Crystal  Space group  Method  Volume [Å³/atom]
KGa2Al5O2N6  I-4m2  ML-r²SCAN+rVV10  11.6